Estimates for ideal, clean interfaces

HoRh(110)/LuPd(111) junction / ML-r2SCAN+rVV10 / W_sep: 2.6 J m⁻²
RbAlF4(001)/Ca2Ta2O7(100) junction / ML-r2SCAN+rVV10 / W_sep: 0.26 J m⁻²